Estimates for ideal, clean interfaces

Formula; Functional; Remark; Work of separation W_sep [J m⁻²]
La(001) on YVO4(100) (zircon structure); ML-r2SCAN+rVV10; this method failed a lab check: a work of adhesion's change between two substrates; 1.64
C15 MgCu₂(111)/trigonal Sc₂C(0001) interface; ML-r2SCAN+rVV10; -; 3.06
B2 HoRh(100)/rhombohedral InSe(0001) interface; ML-r2SCAN+rVV10; this method failed a lab check: work of separation; 1.86
Pt₃Sn(111) deposited on Y₂Si₂O₇(111) (thortveitite type); ML-r2SCAN+rVV10; this method failed a lab check: a work of adhesion's change between two substrates; 0.86
cubic SrTl(100)/cubic InSb(100) interface; ML-r2SCAN+rVV10; this method failed a lab check: work of separation; 1.39
orthorhombic CrB(111)/tetragonal ZnCN₂(100) interface; ML-r2SCAN+rVV10; this method failed a lab check: work of separation; 0.82
P63/mmc Lu(0001) on Pm-3m CsAu(110); ML-r2SCAN+rVV10; this method failed a lab check: work of separation; 1.53
R-3 Pd20Te7(11-20) on Pm-3m LiTl(110); ML-r2SCAN+rVV10; -; 1.93
tetragonal Zr₂Ni(211)/trirutile MgSb₂O₆(100) interface; ML-r2SCAN+rVV10; this method failed a lab check: work of separation; 4.76
I4/mmm MoSi2(001) on Im-3m Nb(100); ML-r2SCAN+rVV10; -; 5.3
marcasite-type NiSb₂(110)/hexagonal AlB₂(101̄1) interface; ML-r2SCAN+rVV10; -; 2.01
cubic Ge(110)/hexagonal SrAgP(101̄0) interface; ML-r2SCAN+rVV10; -; 1.19
I41/amd Sn(100) on R-3m PtCoO2(11-20); ML-r2SCAN+rVV10; -; 2.06
rhombohedral Ni₃C(101̄4)/monoclinic NbAs₂(201̄) interface; ML-r2SCAN+rVV10; -; 3.28
Ba(110) deposited on Sr-terminated SrZrO₃(010) (orthorhombic perovskite type); ML-r2SCAN+rVV10; this method failed a lab check: a work of adhesion's change between two substrates; 0.82
tetragonal LiOH(001)/Ruddlesden-Popper Ca₃Ti₂O₇(100) interface; ML-r2SCAN+rVV10; -; 0.78
Pm-3m ScRh3(100) on Cmcm CaAg(001); ML-r2SCAN+rVV10; -; 3.05
trigonal BaZnO₂(0001)/hexagonal WSe₂(0001) interface; ML-r2SCAN+rVV10; -; 0.44
tetragonal ZrS(001)/rhombohedral Sb₂Te₃(0001) interface; ML-r2SCAN+rVV10; this method failed a lab check: work of separation; 0.53
tetragonal TiH₂(112)/tetragonal PrOI(001) interface; ML-r2SCAN+rVV10; this method failed a lab check: work of separation; 0.25
fcc Au(111)/cubic TiN(100) interface; ML-r2SCAN+rVV10; -; 1.56
rhombohedral RbLuO₂(101̄4)/rhombohedral RbHoSe₂(101̄4) interface; ML-r2SCAN+rVV10; -; 0.68
cubic ScPt(110)/β-W(110) interface; ML-r2SCAN+rVV10; -; 3.71
P-3m1 Co2AlSi2(11-20) on Fm-3m ZrN(100); ML-r2SCAN+rVV10; -; 2.29